Estimated by a model fitted to DFT

VTc(111) [Pm-3m]/BaF2(111) [Fm-3m] junction by ML-r²SCAN+rVV10 (remark: this method failed a lab check: work of separation) → work of interfacial separation 1.5 J/m²
Sr2B2O5(001) [P2_1/c]/YScO3(100) [Pnma] junction by ML-r²SCAN+rVV10 → work of interfacial separation 1.41 J/m²
Ga(111) [Cmce]/ZrO2(100) [P4_2/nmc] junction by ML-r²SCAN+rVV10 (remark: this method failed a lab check: work of separation) → work of interfacial separation 1.03 J/m²
RuB2(110) [Pmmn]/Pd7Se4(110) [P2_12_12] junction by ML-r²SCAN+rVV10 → work of interfacial separation 2.74 J/m²
Nb2Se(100) [C2/m]/Ti3Al(10-10) [P6_3/mmc] junction by ML-r²SCAN+rVV10 → work of interfacial separation 2.88 J/m²
TaNi2(001) [I4/mmm]/Sr4P2O(001) [I4/mmm] junction by ML-r²SCAN+rVV10 (remark: this method failed a lab check: work of separation) → work of interfacial separation 1.74 J/m²
Fd-3m PrPt2(110) on Pm-3m MgAu(110) by ML-r²SCAN+rVV10 → work of interfacial separation 2.4 J/m²
Fd-3m YRh2(110) on Fm-3m Ir(100) by ML-r²SCAN+rVV10 → work of interfacial separation 4.49 J/m²
NbC(100) [Fm-3m]/BN(100) [F-43m] junction by ML-r²SCAN+rVV10 (remark: this method failed a lab check: work of separation) → work of interfacial separation 1.93 J/m²
Bi3Se4(0001) [R-3m]/SiTe2(01-11) [P-3m1] junction by ML-r²SCAN+rVV10 → work of interfacial separation 0.2 J/m²
LiZnN(110) [F-43m]/Ca3SnO(110) [Pm-3m] junction by ML-r²SCAN+rVV10 → work of interfacial separation 1.38 J/m²
I41/amd Sn(101) on Fm-3m Au(110) by ML-r²SCAN+rVV10 → work of interfacial separation 1.94 J/m²
Fm-3m ZrN(100) on P212121 BeO2H2(001) by ML-r²SCAN+rVV10 (remark: this method failed a lab check: work of separation) → work of interfacial separation 1.07 J/m²
BaCu2S2(001) [Pnma]/Y2SiO5(11-1) [C2/c] junction by ML-r²SCAN+rVV10 → work of interfacial separation 1.32 J/m²
P-6m2 ZrTe(10-11) on Pnma BaH2(001) by ML-r²SCAN+rVV10 (remark: this method failed a lab check: work of separation) → work of interfacial separation 1.3 J/m²
TiH2(112) [I4/mmm]/KO(010) [Cmce] junction by ML-r²SCAN+rVV10 (remark: this method failed a lab check: work of separation) → work of interfacial separation 1.73 J/m²
P63/mmc Ru(10-10) on I41/a CaZnF4(101) by ML-r²SCAN+rVV10 (remark: this method failed a lab check: work of separation) → work of interfacial separation 1.17 J/m²
ZrS(001) [P4/nmm]/BaSe(100) [Fm-3m] junction by ML-r²SCAN+rVV10 (remark: this method failed a lab check: work of separation) → work of interfacial separation 0.41 J/m²
Rb2Se(111) [Fm-3m]/SiO2(101) [P4_12_12] junction by ML-r²SCAN+rVV10 → work of interfacial separation 1.52 J/m²
Sb2Te(0001) [P-3m1]/MgCu2(111) [Fd-3m] junction by ML-r²SCAN+rVV10 → work of interfacial separation 1.31 J/m²
Cu2GeTe3(121) [Imm2]/LiGa(110) [Fd-3m] junction by ML-r²SCAN+rVV10 → work of interfacial separation 1.29 J/m²
TaB(001) [Cmcm]/PdCu3(111) [Pm-3m] junction by ML-r²SCAN+rVV10 → work of interfacial separation 3.98 J/m²
ZrC(100) [Fm-3m]/Rb2Se(110) [Fm-3m] junction by ML-r²SCAN+rVV10 (remark: this method failed a lab check: work of separation) → work of interfacial separation 0.47 J/m²
TaN(10-11) [P-6m2]/LuPO4(110) [I4_1/amd] junction by ML-r²SCAN+rVV10 (remark: this method failed a lab check: work of separation) → work of interfacial separation 1.6 J/m²
Ni2Si(100) [Pnma]/Nb(110) [Im-3m] junction by ML-r²SCAN+rVV10 → work of interfacial separation 4.18 J/m²
Sr2NBr(10-14) [R-3m]/SnSe(100) [Pnma] junction by ML-r²SCAN+rVV10 → work of interfacial separation 0.6 J/m²
LiPb(11-20) [R-3m]/K2Te(111) [Fm-3m] junction by ML-r²SCAN+rVV10 (remark: this method failed a lab check: work of separation) → work of interfacial separation 0.36 J/m²
Ta2Ni(211) [I4/mcm]/SiO2(110) [I-42d] junction by ML-r²SCAN+rVV10 (remark: this method failed a lab check: work of separation) → work of interfacial separation 2.94 J/m²
P6/mmm CoSn(10-10) on P63/mmc BN(0001) by ML-r²SCAN+rVV10 (remark: this method failed a lab check: work of separation) → work of interfacial separation 0.46 J/m²
Y4C5(110) [Pbam]/Pb(100) [Fm-3m] junction by ML-r²SCAN+rVV10 → work of interfacial separation 1.37 J/m²
Ge2As2Te5(0001) [P-3m1]/Bi2Te2S(0001) [R-3m] junction by ML-r²SCAN+rVV10 → work of interfacial separation 0.32 J/m²
BaF2(110) [Fm-3m]/ZnS(110) [F-43m] junction by ML-r²SCAN+rVV10 → work of interfacial separation 0.45 J/m²